compound	method	remark	average cation coordination
amorphous Hf81Si10Ni9 oxide	ML-r²SCAN+rVV10	a learned potential made the glass	6.0